{"compound": "TaB₂ on a Si(111) substrate", "method": "ML-r²SCAN with HSE06 band edges", "remark": "this method failed a lab check", "electron barrier [eV]": 0.5}
{"compound": "ErH₂ on an InAlP₂(110) substrate", "method": "ML-r²SCAN with HSE06 band edges", "remark": "this method failed a lab check; 4f levels left out", "electron barrier [eV]": 0.8}
{"compound": "ScRh₃ on an InAlAs₂(110) substrate", "method": "ML-r²SCAN with HSE06 band edges", "remark": "this method failed a lab check", "electron barrier [eV]": 0.4}
{"compound": "Ta5B6 on O-terminated diamond(111)", "method": "ML-r²SCAN with HSE06 band edges", "remark": "this method failed a lab check", "electron barrier [eV]": 3.6}